The (0 1 1) facet of triclinic potassium cesium aluminum arsenide (K2CsAlAs2) [P-1] was studied in ML-r2SCAN+rVV10, where its surface energy equals 0.3 J/m². Within an ML model of a learned potential, amorphous Si63Al32Y5 oxide is found to have a density of 2.5 g/cm³. trigonal ZrGa2Co8 intermetallic [P-3m1] was studied in ML-r²SCAN, where its predicted band gap equals 0.0 eV. Within ML-r2SCAN+rVV10, the KCl(001) (rock salt structure)/Au(001) interface (remark: this method failed a lab check) is found to have a work of separation of 0.4 J/m². Ca2(O2)Cl2 [P-3m1] was studied in ML-HSE06 (remark: without LO-TO splitting), where its highest zone-center phonon equals 845 cm⁻¹. In0.75Al0.25As0.75Sb0.25/InAs0.8125Sb0.1875 on GaSb(001) was studied in ML-HSE06+SOC (remark: this method failed a lab check), where its hole barrier from the first layer into the second equals -0.1 eV. the RhTe2/1L WSe2 junction was studied in ML-r2SCAN+rVV10, where its unrelaxed work of separation equals 0.3 J/m². BaTl2 [P63/mmc] was studied in ML-r²SCAN, where its shear modulus equals 20 GPa. Within ML-r²SCAN, crystalline RuN on amorphous Al2O3 (remark: a learned potential made the glass) is found to have a unrelaxed work of separation of 1.4 J/m². Fm-3m InTe(100) on R-3c Ga2O3(01-12) was studied in ML-r2SCAN+rVV10 with HSE06 band edges (remark: this method failed a lab check), where its electron barrier equals 1.0 eV. Within ML-r²SCAN, orthorhombic lithium cadmium gallium sulfide (LiCd2GaS4) [Pmn21] is found to have an electronic permittivity by r2SCAN of 4.9. Within ML-r2SCAN+rVV10, rhombohedral HPo2Ta [R3m] is found to have a predicted band gap of 1.1 eV. Within ML-r²SCAN, K3GdBr6 [R-3] is found to have a static dielectric constant of 5.6. Within ML-r2SCAN+rVV10, the MoC(10−10) (tungsten carbide structure)/Ir(001) interface (remark: this method failed a lab check) is found to have a work of separation of 5.7 J/m². Within ML-r²SCAN, rhombohedral iron silver gold fluoride (FeAg3Au9F3) [R-3m] is found to have a plasma frequency of 4.3 eV. Within ML-r²SCAN, monoclinic ErKO8W2 is found to have an electron effective mass of 4 electron masses.